A fitted model's guesses for materials that may not exist.

When a-In0.6Si0.4O1.7 deposited on 1L-WS2 is calculated with ML-r2SCAN with hybrid band edges (remark: a learned potential made the glass; this method failed a lab check), the electron barrier is -0.39 eV.

We ran ML-r2SCAN with hybrid band edges on a-DyO1.29N0.14 deposited on GaAs (remark: a learned potential made the glass; this method failed a lab check; 4f levels left out) and found that its electron barrier is 1.59 eV.

We ran ML-r2SCAN with hybrid band edges on a-Sc0.9Hf0.1O1.55 deposited on GaN (remark: a learned potential made the glass; this method failed a lab check) and found that its electron barrier is 1.70 eV.

We ran ML-r2SCAN with hybrid band edges on a-Al0.9Si0.1O1.55 deposited on InGaP2 (remark: a learned potential made the glass; this method failed a lab check) and found that its electron barrier is 2.45 eV.

When a-Al2Ge2O7 deposited on 1L-MoS2 is calculated with ML-r2SCAN with hybrid band edges (remark: a learned potential made the glass; this method failed a lab check), the electron barrier is 1.11 eV.

We ran ML-r2SCAN with hybrid band edges on a-Tm2O3 deposited on GaP (remark: a learned potential made the glass; this method failed a lab check; 4f levels left out) and found that its electron barrier is 1.21 eV.

When a-LuTaO4 deposited on InGaAs2 is calculated with ML-r2SCAN with hybrid band edges (remark: a learned potential made the glass; this method failed a lab check), the electron barrier is 2.56 eV.

When a-Lu0.9Sc0.1O1.5 deposited on Si is calculated with ML-r2SCAN with hybrid band edges (remark: a learned potential made the glass; this method failed a lab check), the electron barrier is 1.68 eV.

When amorphous Ba2O3 on monolayer MoSe2 is calculated with ML-r2SCAN with hybrid band edges (remark: a learned potential made the glass; this method failed a lab check), the electron barrier is 2.67 eV.

When a-B0.5Lu0.5O0.91N0.39 deposited on GaN is calculated with ML-r2SCAN with hybrid band edges (remark: a learned potential made the glass; this method failed a lab check), the electron barrier is 2.26 eV.

We ran ML-r2SCAN with hybrid band edges on a-Y0.8Al0.2O1.5 deposited on 1L-MoS2 (remark: a learned potential made the glass; this method failed a lab check) and found that its electron barrier is 3.45 eV.

We ran ML-r2SCAN with hybrid band edges on a-Zr0.6Nd0.4O1.8 deposited on InP (remark: a learned potential made the glass; this method failed a lab check; 4f levels left out) and found that its electron barrier is 2.34 eV.

We ran ML-r2SCAN with hybrid band edges on a-Sm0.8Al0.2O1.5 deposited on Ge (remark: a learned potential made the glass; this method failed a lab check; 4f levels left out) and found that its electron barrier is 2.62 eV.

We ran ML-r2SCAN with hybrid band edges on a-Sr0.8Sc0.2O1.1 deposited on Si3Ge (remark: a learned potential made the glass; this method failed a lab check) and found that its electron barrier is 1.33 eV.

When a-DyLaO3 deposited on InAs is calculated with ML-r2SCAN with hybrid band edges (remark: a learned potential made the glass; this method failed a lab check; 4f levels left out), the electron barrier is 3.19 eV.

We ran ML-r2SCAN with hybrid band edges on a-Zr0.8Y0.2O1.9 deposited on GaN (remark: a learned potential made the glass; this method failed a lab check) and found that its electron barrier is 1.37 eV.

We ran ML-r2SCAN with hybrid band edges on a-Hf0.6Ti0.4O2 deposited on GaN (remark: a learned potential made the glass; this method failed a lab check) and found that its electron barrier is 1.13 eV.

We ran ML-r2SCAN with hybrid band edges on amorphous Nd0.8Zn0.2O1.4 on InP (remark: a learned potential made the glass; this method failed a lab check; 4f levels left out) and found that its electron barrier is 2.06 eV.

We ran ML-r2SCAN with hybrid band edges on a-Hf0.6Er0.4O1.8 deposited on GaN (remark: a learned potential made the glass; this method failed a lab check; 4f levels left out) and found that its electron barrier is 1.76 eV.

We ran ML-r2SCAN with hybrid band edges on a-Al0.5P0.5O1.45N0.36 deposited on 3C-SiC (remark: a learned potential made the glass; this method failed a lab check) and found that its electron barrier is 3.22 eV.

We ran ML-r2SCAN with hybrid band edges on a-La0.6Al0.4O1.29N0.14 deposited on GaN (remark: a learned potential made the glass; this method failed a lab check) and found that its electron barrier is 1.77 eV.

When a-Tb0.6Ti0.4O1.24N0.31 deposited on GaN is calculated with ML-r2SCAN with hybrid band edges (remark: a learned potential made the glass; this method failed a lab check; 4f levels left out), the electron barrier is 0.94 eV.

We ran ML-r2SCAN with hybrid band edges on a-Y0.7Zn0.3O1.35 deposited on SiGe (remark: a learned potential made the glass; this method failed a lab check) and found that its electron barrier is 1.41 eV.

We ran ML-r2SCAN with hybrid band edges on a-Ti0.7Pr0.3O1.85 deposited on 4H-SiC (remark: a learned potential made the glass; this method failed a lab check; 4f levels left out) and found that its electron barrier is -0.28 eV.

When a-BeHfO3 deposited on 1L-WSe2 is calculated with ML-r2SCAN with hybrid band edges (remark: a learned potential made the glass; this method failed a lab check), the electron barrier is 2.06 eV.

When a-Ga0.7Zn0.3O1.35 deposited on 4H-SiC is calculated with ML-r2SCAN with hybrid band edges (remark: a learned potential made the glass; this method failed a lab check), the electron barrier is -1.21 eV.

We ran ML-r2SCAN with hybrid band edges on amorphous Sm0.6P0.4O1.9 on SiGe3 (remark: a learned potential made the glass; this method failed a lab check; 4f levels left out) and found that its electron barrier is 3.31 eV.

We ran ML-r2SCAN with hybrid band edges on a-Hf0.7Ti0.3O2 deposited on GaN (remark: a learned potential made the glass; this method failed a lab check) and found that its electron barrier is 1.25 eV.

We ran ML-r2SCAN with hybrid band edges on amorphous Sc0.8Y0.2O1.29N0.14 on GaN (remark: a learned potential made the glass; this method failed a lab check) and found that its electron barrier is 1.50 eV.

When a-Ti0.6Y0.4O1.1N0.47 deposited on 4H-SiC is calculated with ML-r2SCAN with hybrid band edges (remark: a learned potential made the glass; this method failed a lab check), the electron barrier is -0.67 eV.

We ran ML-r2SCAN with hybrid band edges on a-Sr0.8Hf0.2S1.2 deposited on GaN (remark: a learned potential made the glass; this method failed a lab check) and found that its electron barrier is 1.25 eV.

We ran ML-r2SCAN with hybrid band edges on a-Nb0.6Hf0.4O2.3 deposited on 4H-SiC (remark: a learned potential made the glass; this method failed a lab check) and found that its electron barrier is -0.05 eV.